Surrogate-model predictions

1. cubic BaF₂ (110)/cubic Rb₂PbCl₆ (110) interface: surrogate r2SCAN+rVV10 work of interfacial separation 0.17 J/m^2
2. monoclinic Ir₄Si₅ (001)/InSe (0001) (P6̄m2) interface: surrogate r2SCAN+rVV10 (remark: this method failed a lab check: work of separation) work of interfacial separation 0.71 J/m^2
3. I4/mcm TlInSe2(110) on P42/mnm SnO2(110): surrogate r2SCAN+rVV10 work of interfacial separation 0.67 J/m^2
4. CsCl-type HoMg (100)/Cu3Au-type NbIr₃ (110) interface: surrogate r2SCAN+rVV10 work of interfacial separation 4.81 J/m^2
5. tetragonal ZnSiAs₂ (110)/orthorhombic ZnAs (010) interface: surrogate r2SCAN+rVV10 work of interfacial separation 1.1 J/m^2
6. V(110) on LaGaO3(010) (orthorhombic perovskite structure): surrogate r2SCAN+rVV10 (remark: this method failed a lab check: a work of adhesion's change between two substrates) work of separation (WoS) 4.13 J/m^2
7. orthorhombic NbB (010)/tetragonal ZnP₂ (001) interface: surrogate r2SCAN+rVV10 (remark: this method failed a lab check: work of separation) work of interfacial separation 2.53 J/m^2
8. cubic BaSnO₃ (100)/orthorhombic SrHfO₃ (010) interface: surrogate r2SCAN+rVV10 work of interfacial separation 3.12 J/m^2
9. scheelite ZrGeO₄ (112)/cubic Li₂Te (110) interface: surrogate r2SCAN+rVV10 work of interfacial separation 0.97 J/m^2
10. Fm-3m LaMg3(110) on P4/mbm RbAlF4(001): surrogate r2SCAN+rVV10 (remark: this method failed a lab check: work of separation) work of interfacial separation 0.29 J/m^2
11. P6222 NbGe2(0001) on Pm-3m TmIn3(111): surrogate r2SCAN+rVV10 work of interfacial separation 2.15 J/m^2
12. half-Heusler YPtSb (110)/monoclinic LuTaO₄ (010) interface: surrogate r2SCAN+rVV10 work of interfacial separation 0.72 J/m^2
13. hexagonal Nb₃S₄ (112̄0)/cementite-type Cr₃C (010) interface: surrogate r2SCAN+rVV10 work of interfacial separation 3.19 J/m^2
14. ζ-Fe2N-type W₂C (101)/tetragonal BaSe₃ (100) interface: surrogate r2SCAN+rVV10 (remark: this method failed a lab check: work of separation) work of interfacial separation 2.91 J/m^2
15. cubic CoSi₂ (110)/face-centered cubic Pt (110) interface: surrogate r2SCAN+rVV10 work of interfacial separation 4.62 J/m^2
16. AlB2-type ThNi₂ (101̄1)/cubic ScAl₃ (100) interface: surrogate r2SCAN+rVV10 work of interfacial separation 3.21 J/m^2
17. Fm-3m Ni(100) on Fm-3m Cu(111): surrogate r2SCAN+rVV10 work of interfacial separation 3.86 J/m^2
18. monoclinic Bi₂O₃ (101̄)/cubic Rb₃AuO (110) interface: surrogate r2SCAN+rVV10 work of interfacial separation 0.81 J/m^2
19. hexagonal Re (101̄0)/cubic Co₂MnGa (110) interface: surrogate r2SCAN+rVV10 work of interfacial separation 4.81 J/m^2
20. body-centered cubic Na (111)/bct In (101) interface: surrogate r2SCAN+rVV10 work of interfacial separation 0.88 J/m^2
21. fcc Cu (110)/cubic Nb₃Ge (111) interface: surrogate r2SCAN+rVV10 work of interfacial separation 3.88 J/m^2
22. cubic SrZrO₃ (100)/hexagonal YSF (101̄0) interface: surrogate r2SCAN+rVV10 work of interfacial separation 0.73 J/m^2
23. face-centered cubic Ag (100)/rhombohedral RbNdS₂ (101̄1) interface: surrogate r2SCAN+rVV10 (remark: this method failed a lab check: work of separation) work of interfacial separation 0.5 J/m^2
24. tetragonal ScPO₄ (100)/tetragonal GeO₂ (100) interface: surrogate r2SCAN+rVV10 work of interfacial separation 0.29 J/m^2
25. A15 Nb₃Te (100)/tetragonal AgIn₅Se₈ (001) interface: surrogate r2SCAN+rVV10 (remark: this method failed a lab check: work of separation) work of interfacial separation 2.29 J/m^2
26. cubic LaMg (100)/hexagonal SrPd₅ (0001) interface: surrogate r2SCAN+rVV10 work of interfacial separation 3.85 J/m^2
27. cubic TiN (100)/rhombohedral CaSnF₆ (112̄0) interface: surrogate r2SCAN+rVV10 (remark: this method failed a lab check: work of separation) work of interfacial separation 0.92 J/m^2
28. cubic ScPd₃ (111)/cubic PrB₆ (111) interface: surrogate r2SCAN+rVV10 work of interfacial separation 3.24 J/m^2
29. P63/mmc Mg3BN3(10-10) on P-3m1 MgI2(0001): surrogate r2SCAN+rVV10 work of interfacial separation 0.25 J/m^2
30. tetragonal TaO₂ (101)/orthorhombic Cu₂SnTe₃ (121) interface: surrogate r2SCAN+rVV10 work of interfacial separation 1.36 J/m^2
31. cubic HgF₂ (110)/fluorite-type RaF₂ (111) interface: surrogate r2SCAN+rVV10 work of interfacial separation 2.22 J/m^2
32. NaCl-type NdTe (100)/hexagonal GaS (0001) interface: surrogate r2SCAN+rVV10 (remark: this method failed a lab check: work of separation) work of interfacial separation 0.4 J/m^2